According to ML-r²SCAN+U+rVV10, the Sr₃Co₂RhO₉ (100) surface [C2, No. 5] has a surface energy of 1.27 J/m². According to ML-r²SCAN+rVV10 with HSE06 band edges, Pt3Sn(111) on Li2O(110) (antifluorite structure) has an electron barrier of 4.00 eV. At the ML-r2SCAN level, the (102) surface of Cu2CdSiS4 [I-42m] shows a surface energy of 0.53 J/m². At the ML-r²SCAN+rVV10 level, a neutral Rb monovacancy in TlRbCd₂S₄ [Pmn2₁, No. 31] (Rb-rich limit) shows a defect formation energy of 4.09 eV.